CsRbSe2Cl4F2 (space group Fdd2, #43) by ML-r2SCAN+rVV10 → crystal binding energy relative to isolated atoms 2.95 eV per atom
In2FeAlN4 (space group I-4, #82) by ML-r2SCAN → crystal binding energy relative to isolated atoms 4.46 eV per atom
MnTi2SnS6 (space group Pmn21) by ML-r2SCAN → crystal binding energy relative to isolated atoms 4.52 eV per atom
CuRe3N6 (space group P63/mcm, #193) by ML-r2SCAN → crystal binding energy relative to isolated atoms 5.43 eV per atom
MoBiAs (space group Aem2, #39) by ML-r2SCAN+rVV10 → crystal binding energy relative to isolated atoms 3.88 eV per atom
Y4SbTeS2 (space group P63/mmc) by ML-r2SCAN+rVV10 → crystal binding energy relative to isolated atoms 5.50 eV per atom
In2Te2S (space group Cc, #9) by ML-r2SCAN+rVV10 → crystal binding energy relative to isolated atoms 3.16 eV per atom
Mg6Se (space group Pmna, #53) by ML-r2SCAN → crystal binding energy relative to isolated atoms 2.09 eV per atom
K5OBrF2 (space group Immm, #71) by ML-r2SCAN+rVV10 → crystal binding energy relative to isolated atoms 3.32 eV per atom
Cu11Sb3 (space group Amm2, #38) by ML-r2SCAN → crystal binding energy relative to isolated atoms 3.52 eV per atom
WMoRe2 (space group Fm-3m, #225) by ML-r2SCAN → crystal binding energy relative to isolated atoms 7.18 eV per atom
Eu2Co2O2SeS (space group P3m1) by ML-r2SCAN → crystal binding energy relative to isolated atoms 4.91 eV per atom
WMo2Ge (space group P-1) by ML-r2SCAN → crystal binding energy relative to isolated atoms 5.85 eV per atom
Ir3Zn2Si (space group Cmmm) by ML-r2SCAN → crystal binding energy relative to isolated atoms 5.31 eV per atom
TlTcO4 (space group I-4, #82) by ML-r2SCAN → crystal binding energy relative to isolated atoms 4.61 eV per atom
Mg2TiCo2 (space group Pmma) by ML-r2SCAN → crystal binding energy relative to isolated atoms 3.58 eV per atom